Estimates, from a fitted model

For each compound: ML-estimated formation enthalpy [eV/atom]; ML-estimated Young's modulus [GPa]; ML-estimated bulk modulus [GPa]
Al0.26Fe1.74O3, -1.9, 205, 210
F2Yb, -4.0, 98, 80
Os7Al2, -0.10, 349, 330
Li3YF6 (C2/c), -3.7, 88, 63
OCl4, -0.17, 10.5, 7.2
BaCeGd4O9, -3.7, 157, 120
Tm3ZrRh3O11, -2.7, 218, 190
GdGe3N5, -0.59, 201, 150
PNS, -0.31, 61, 30
CaNiF4, -3.2, 99, 90
Ag2FePdSe4 (I-42m), -0.27, 36.9, 51
SrCl0.1I1.9, -2.0, 24.7, 21
Tl4CdPd2I14, -0.44, 17.4, 16
MgBi (P63/mmc), -0.27, 38.9, 35
Cu0.92Ni0.7Co1.37S4, -0.47, 102, 110
Ti2Al, -0.31, 153, 110